Estimated by a model fitted to DFT

According to estimated r2SCAN+rVV10, the tetragonal CoPt (101)/monoclinic La2Si2O7 (011) interface (remark: this method failed a lab check: work of separation) has a work of separation of 0.7 J/m².
According to estimated r2SCAN+rVV10, CuAu(101) on TiO2(110) (brookite structure) (remark: this method failed a lab check: a work of adhesion's change between two substrates) has a work of separation of 0.7 J/m².
According to estimated r2SCAN+rVV10, the orthorhombic RuB2 (001)/C49 ZrSi2 (001) interface has a work of separation of 3.6 J/m².
According to estimated r2SCAN+rVV10, a film of Y (0001) on RhSi (110) (FeSi type) (remark: this method has passed no lab check, and failed one on pairs that react) has a work of separation of 3.5 J/m².
At the estimated r2SCAN+rVV10 level, P63/mmc MnAs(10-10) on P-3m1 La2O3(01-11) (remark: this method failed a lab check: work of separation) shows a work of separation of 0.8 J/m².
According to estimated r2SCAN+rVV10, a film of Al (001) on Ti-ended Ti5Si3 (10−11) (Mn5Si3 type) (remark: this method has passed no lab check, and failed one on pairs that react) has a work of separation of 3 J/m².
At the estimated r2SCAN+rVV10 level, a film of Rh (111) on SnO2 (100) (rutile type) (remark: this method failed a lab check: a work of adhesion's change between two substrates) shows a work of separation of 1.7 J/m².
At the estimated r2SCAN+rVV10 level, I4/mcm Mo5Si3(100) on P21 HfZrO4(001) [ferroelectric hafnia (100)] (remark: this method failed a lab check: work of separation) shows a work of separation of 1.9 J/m².
According to estimated r2SCAN+rVV10, the rhombohedral KDyS2 (10-14)/NaCl-type KH (110) interface has a work of separation of 0.6 J/m².
According to estimated r2SCAN+rVV10, R-3c NaNO3(10-11) on Fm-3m ZrO2(110) has a work of separation of 0.7 J/m².
According to estimated r2SCAN+rVV10, the cubic YSb (100)/Fe2P-type Pd2Si (10-10) interface has a work of separation of 1.8 J/m².
According to estimated r2SCAN+rVV10, Cmc21 Si2N2O(010) on Imm2 SrSi6N8(100) has a work of separation of 4.9 J/m².